{"formula": "Zn₅Ag₂Ba₅", "sg": "C2/m", "xc": "ML-r²SCAN", "lowest plasma frequency [eV]": 2.38}
{"formula": "HfNb3C2In2", "sg": "P3m1", "xc": "ML-r²SCAN", "lowest plasma frequency [eV]": 2.21}
{"formula": "FeMo₂P₂", "sg": "P4/mbm", "xc": "ML-r²SCAN", "lowest plasma frequency [eV]": 2.44}
{"formula": "Au4PdZnGa2", "sg": "R-3m", "xc": "ML-r²SCAN", "lowest plasma frequency [eV]": 7.63}
{"formula": "Hf2TiIr3", "sg": "Immm", "xc": "ML-r²SCAN", "lowest plasma frequency [eV]": 2.19}
{"formula": "Mg₁₄TiCa", "sg": "P6̄m2", "xc": "ML-r²SCAN", "lowest plasma frequency [eV]": 2.94}
{"formula": "Zr₂AlCoAs₄", "sg": "P4/mmm", "xc": "ML-r²SCAN", "lowest plasma frequency [eV]": 3.00}
{"formula": "Co₁₀Sr₂Ge₉", "sg": "P6₃/mmc", "xc": "ML-r²SCAN", "lowest plasma frequency [eV]": 1.40}
{"formula": "Y4Mg3Co2", "sg": "P2/m", "xc": "ML-r²SCAN", "lowest plasma frequency [eV]": 1.81}
{"formula": "Sn₆Ti₅Sc₅", "sg": "Amm2", "xc": "ML-r²SCAN", "lowest plasma frequency [eV]": 1.29}
{"formula": "Ti4InGeC2", "sg": "P-6m2", "xc": "ML-r²SCAN", "lowest plasma frequency [eV]": 2.43}
{"formula": "CrFe₂Sr₃O₉", "sg": "P4/mmm", "xc": "ML-r2SCAN+U", "lowest plasma frequency [eV]": 0.60}
{"formula": "Rh₆IrMn", "sg": "P4/mmm", "xc": "ML-r²SCAN", "lowest plasma frequency [eV]": 4.41}
{"formula": "Ge₄Pd₃Se₁₂", "sg": "C2/m", "xc": "ML-r2SCAN+rVV10", "lowest plasma frequency [eV]": 0.78}
{"formula": "Zn₁₁La", "sg": "R3", "xc": "ML-r²SCAN", "lowest plasma frequency [eV]": 4.04}
{"formula": "MnZnRh", "sg": "Pmmm", "xc": "ML-r²SCAN", "lowest plasma frequency [eV]": 3.22}